# Estimates from a network trained on simulations for possibly hypothetical materials

At the ML-r²SCAN level, one cobalt and one silicon atom with their lattice sites swapped in Co3Si [No. 223] (charge: 0) shows a close anti-site pair energy of 0.59 eV.